Estimates for ideal, clean interfaces

Zr3O(0001) (R-3c)/Bi4Se3(0001) (R-3m) interface; ML-r2SCAN+rVV10; work per unit area to separate the interface into two free surfaces: 2.9 J m-2
P63/mmc Mo2GaC(0001) on I4/mmm Ba4As2O(101); ML-r2SCAN+rVV10 (remark: this method failed a lab check: work of separation); work per unit area to separate the interface into two free surfaces: 1.7 J m-2
LaB6(111) (Pm-3m)/InP(110) (F-43m) interface; ML-r2SCAN+rVV10 (remark: this method failed a lab check: work of separation); work per unit area to separate the interface into two free surfaces: 0.8 J m-2
Ge(110) (Fd-3m)/RuGe(110) (P213) interface; ML-r2SCAN+rVV10; work per unit area to separate the interface into two free surfaces: 2.3 J m-2
Fd-3m MgAl2O4(110) on Fm-3m NaCl(100); ML-r2SCAN+rVV10; work per unit area to separate the interface into two free surfaces: 0.6 J m-2
Ta(100) (Im-3m)/NbRh3(100) (Pm-3m) interface; ML-r2SCAN+rVV10; work per unit area to separate the interface into two free surfaces: 5 J m-2
C49-type TiSi2(001)–TiAl(101) interface; ML-r2SCAN+rVV10 (remark: this method has passed no lab check, and failed one on pairs that react); reversible work per unit area to separate the interface into two free surfaces: 3.3 J m-2
LaGa2(0001) (P6/mmm)/PtCoO2(0001) (R-3m) interface; ML-r2SCAN+rVV10; work per unit area to separate the interface into two free surfaces: 5.1 J m-2
I41/amd Sn(100) on I-42d CuAlS2(101); ML-r2SCAN+rVV10 (remark: this method failed a lab check: work of separation); work per unit area to separate the interface into two free surfaces: 0.5 J m-2
I4/mmm In(110) on Fm-3m MgO(100); ML-r2SCAN+rVV10 (remark: this method failed a lab check: work of separation); work per unit area to separate the interface into two free surfaces: 0.4 J m-2
N-terminated MoN(11−20)–Be(0001) interface; ML-r2SCAN+rVV10 (remark: this method has passed no lab check, and failed one on pairs that react); reversible work per unit area to separate the interface into two free surfaces: 2.5 J m-2
ThN(100) (Fm-3m)/AlN(11-20) (P63mc) interface; ML-r2SCAN+rVV10 (remark: this method failed a lab check: work of separation); work per unit area to separate the interface into two free surfaces: 3.1 J m-2
SrZnF4(101) (I41/a)/SrMoO4(101) (I41/a) interface; ML-r2SCAN+rVV10; work per unit area to separate the interface into two free surfaces: 1.4 J m-2
Cs2GeF6(110) (Fm-3m)/InGaSb2(100) (P-4m2) [zincblende (110)] interface; ML-r2SCAN+rVV10; work per unit area to separate the interface into two free surfaces: 0.3 J m-2
Li(100) (Im-3m)/Ba2NF(10-14) (R-3m) interface; ML-r2SCAN+rVV10 (remark: this method failed a lab check: work of separation); work per unit area to separate the interface into two free surfaces: 0.7 J m-2
Nb3Pt(100) (Pm-3n)/Ir(110) (Fm-3m) interface; ML-r2SCAN+rVV10; work per unit area to separate the interface into two free surfaces: 6.2 J m-2